Output of a DFT surrogate for real and hypothetical materials

According to ML-r2SCAN, the Mg-Ag-Zn compound MgAg<sub>2</sub>Zn<sub>2</sub> in C2/m, No. 12 has a ħω of the lowest plasmon of 9.7 eV.

At the ML-r2SCAN level, the lanthanum palladium germanide La<sub>2</sub>PdGe<sub>2</sub> in I4<sub>1</sub>/amd, No. 141 shows a ħω of the lowest plasmon of 13.1 eV.

According to ML-r2SCAN, In2Ni3Pt8Rh3 in P1 has a ħω of the lowest plasmon of 22.2 eV.

According to ML-r2SCAN, Ti2Rh6C in Fm-3m has a ħω of the lowest plasmon of 10.3 eV.

At the ML-r2SCAN level, Mg4Ni2Pb3 in C2/m shows a ħω of the lowest plasmon of 12.8 eV.

According to ML-r2SCAN, TbDyCu4Te3As2 in P-43n has a ħω of the lowest plasmon of 16.1 eV.

At the ML-r2SCAN level, LaNiPd in P-6m2 shows a ħω of the lowest plasmon of 9.1 eV.

At the ML-r2SCAN level, the Mg-Rh-Zn-Sn compound MgRh<sub>4</sub>Zn<sub>2</sub>Sn in R-3m, No. 166 shows a ħω of the lowest plasmon of 17.4 eV.

At the ML-r2SCAN level, the titanium copper oxide Ti<sub>3</sub>CuO in I4/mcm, No. 140 shows a ħω of the lowest plasmon of 12.9 eV.

At the ML-r2SCAN level, La6Cr3Co3Pd4 in Cmcm shows a ħω of the lowest plasmon of 10.9 eV.

At the ML-r2SCAN level, Sr2MgIn2 in Immm shows a ħω of the lowest plasmon of 10.2 eV.

According to ML-r2SCAN, Y<sub>3</sub>RhIr<sub>2</sub>Ga<sub>2</sub>Ge in P2, No. 3 has a ħω of the lowest plasmon of 15.2 eV.

According to ML-r2SCAN, the La-Cu-Ga compound LaCuGa in R-3m, No. 166 has a ħω of the lowest plasmon of 12.5 eV.

According to ML-r2SCAN, GdAgIn2 in Cmcm has a ħω of the lowest plasmon of 11.8 eV.

At the ML-r2SCAN level, Zr2CoN in Cmcm shows a ħω of the lowest plasmon of 15.4 eV.

At the ML-r2SCAN level, Ba2SrTi2AlO9 in Pmmn shows a ħω of the lowest plasmon of 1.1 eV.